Surrogate-model predictions for possibly hypothetical materials (not calculations)

[ML-r2SCAN shifted to the HSE06 gap] Rb3ReO5 (P-1): estimated onset above band gap = 0.068 eV
[ML-r2SCAN shifted to the HSE06 gap] Ti2Ni2AlBi (I-42d): estimated onset above band gap = 0.252 eV
[ML-r2SCAN+rVV10 shifted to the HSE06 gap] HgZrI2 (R3m): estimated onset above band gap = 0.453 eV
[ML-r2SCAN+U shifted to the HSE06 gap] Sr2Mg2TiPtO7 (Immm): estimated onset above band gap = 0.841 eV
[ML-r2SCAN shifted to the HSE06 gap] Ra3Sn2O7 (I4/mmm): estimated onset above band gap = 0.284 eV
[ML-r2SCAN+rVV10 shifted to the HSE06 gap] Si9H16DyKO9 (P-1) (remark: 4f levels left out): estimated onset above band gap = 0.112 eV
[ML-r2SCAN shifted to the HSE06 gap] Pb2TiF8 (C2/m): estimated onset above band gap = 0.115 eV
[ML-r2SCAN+U shifted to the HSE06 gap] Bi12CoS20 (I23): estimated onset above band gap = 0.196 eV